Surrogate-model predictions

[surrogate HSE06] SiC, Lu substituting C and migrating via a C vacancy, q = -2, 3C: migration barrier = 4.87 eV
[estimated HSE06] polar orthorhombic HfO2, 1NN complex of Sn at a site normally held by Hf with the P-on-O substitution: complex binding energy for total charge -1 = 0.8 eV
[surrogate HSE06] alpha-Al2O3 in R-3c, Fe at an Al site next to a Sb_Al substitution (remark: shallow levels aren't counted): ε(+3/+2) measured down from the conduction band edge = 7.88 eV
[ML-estimated HSE06] wurtzite AlN in P63mc, B_Al-Fe_i pair (remark: shallow levels aren't counted): +2/+1 level, VBM-referenced = 1.71 eV
[ML-estimated HSE06] HfZrO4 in Pc, single Ta atom replacing Hf paired with interstitial Co at nearest-neighbour distance, an ordered alloy: binding energy (positive if they attract) (between neutral defects) = 0.46 eV
[surrogate HSE06] wurtzite GaN in P63mc, Li_i defect directly beside O at a site normally held by N: binding energy (positive if they attract) (O_N(+1) + Li_i(+1) → O_N–Li_i(+2)) = -0.55 eV
[surrogate HSE06] β-Ga2O3 in C2/m, Na on the Ga sublattice adjacent to the Si_Ga substitutional defect (remark: shallow levels aren't counted): 0/-1 thermodynamic level below the CBM = 3.07 eV
[ML-estimated HSE06] monoclinic ZrO2, single Nb atom replacing Zr adjacent to the Se_O substitutional defect: energy gain upon Nb_Zr(+1) + Se_O(0) → Nb_Zr–Se_O(+1) = 0.27 eV
[estimated HSE06] bixbyite Y2O3, substitutional Hf on the Y site adjacent to substitutional Ga on the O site: binding energy (positive if they attract) (Ga_O(+5) + Hf_Y(+1) → Ga_O–Hf_Y(+6)) = -0.83 eV